# Machine-learning estimates for materials that may not exist (not first-principles results)

At the ML-r2SCAN with HSE06 band edges level, a film of LaZn on Ge(001) (remark: this method failed a lab check) shows a ΦBn of 0.27 eV.
According to ML-r2SCAN+rVV10, Ba3Mg3As2P4 in Cmm2 has an estimated Eg of 0.51 eV.
According to ML-DFT-r2SCAN, a film of largely disordered BaZr on amorphous Al2O3 (remark: a learned potential made the glass) has an ideal work of separation with unrelaxed surfaces of 2.95 J m-2.
At the ML model of the study of adsorption in HSE06+D4 (starting from r2SCAN's structures) level, the (211) Ba4Sc2Hf2O11 surface in Ima2 shows a H adsorption energy (HSE06+D4) of -0.28 eV.
At the ML-DFT-r2SCAN level, Ba2ScNbN4 in Pmmn shows a formation energy of -1.43 eV atom⁻¹.
According to ML-r2SCAN+rVV10, Cs2Mo(Fe2)4 in P2_1/c has an estimated Eg of 0.00 eV.
At the ML-DFT-HSE06 level, K2Sn4O9 in Ima2 shows an estimated Eg of 3.50 eV.
According to ML-GW (G0W0@r2SCAN), Ru2HfSi in Fm-3m has an estimated Eg of 0.48 eV.
According to ML-r2SCAN+rVV10, bilayer TaP2Br2 (remark: this method failed a lab check) has a work of separation of 0.237 J m-2.
According to ML-r2SCAN+rVV10, a-Hf0.69Se0.18Sb0.13 (remark: a learned potential made the glass) has an elastic modulus (E) of 97 GPa.
According to ML-r2SCAN with HSE06 band edges, antimony at the zinc position in HgZnS2 in P-4m2 (growth conditions giving the lowest defect formation energy) (remark: further charges may be stable) has a formation energy with the Fermi level at midgap of 0.68 eV.
At the ML-DFT-r2SCAN level, Ti4TaAl3 in I4/mmm shows a B0 of 131 GPa.
According to ML-r2SCAN+U, YZnCrO5 in P2_1/c has a shear modulus of 41.2 GPa.
At the ML model of a dielectric-dependent hybrid with spin–orbit coupling level, PbTiO3/AgNbO3 grown on PrScO3(001) (remark: this method failed a lab check) shows a conduction band step from PbTiO3 to AgNbO3 of -0.39 eV.
At the ML model of a learned potential level, a-S0.71Si0.29 shows a mass density of 1.79 g/cc.
According to ML-r2SCAN+U, CaCdCo2Cu2F12 in P4/mmm (remark: without LO-TO splitting) has a highest-frequency Γ mode without LO–TO splitting of 523 cm⁻¹.
At the ML-r2SCAN+U level, NiP2O6 in P-1 (remark: without LO-TO splitting) shows a highest-frequency Γ mode without LO–TO splitting of 1279 cm⁻¹.
At the ML-r2SCAN+rVV10 level, LuSbSe3 in Imm2 shows a B0 of 31.3 GPa.
At the ML-DFT-r2SCAN level, SrBe2O3 in Imm2 shows a B0 of 144 GPa.
At the ML-DFT-r2SCAN level, the (0001) Y2Zn2O5 surface in P-3m1 shows a surface energy of 0.34 J m-2.
According to ML-DFT-r2SCAN, (Yb,Gd)Ox-inserted amorphous SiO2/HfO2 (inserted cations: 75% Yb, 25% Gd) (remark: a learned potential made the glass; this method failed a lab check; the HfO2 is largely crystalline) has a ΔVt of -0.326 V.
At the ML-r2SCAN+rVV10 level, the (101) Ba2SnS4 surface in I-42d shows a surface energy of 0.58 J m-2.
According to ML-PBE0, VOF3 in P4_2/m has a high-frequency dielectric constant ε∞ of 2.40.
According to ML-DFT-r2SCAN, Cs4Zn2Sn2Sb4Os in Cmcm has a total (electronic + ionic) dielectric constant of 14.5.